Machine-learning estimates, not calculations

Crystal	Space group	Case	Theory	Result
HfO2	Pca21	nearest-neighbor pair of Ti on the Hf site and S replacing an O atom	ML-HSE06	energy gain upon S_O(+2) + Ti_Hf(0) → S_O–Ti_Hf(+2) 1.01 eV
α-Al2O3	-	complex of Te at a site normally held by O and N on the O sublattice at nearest-neighbour separation	ML-estimated HSE06	binding energy (positive if they attract) (N_O(+1) + Te_O(+2) → N_O–Te_O(+3)) 1.95 eV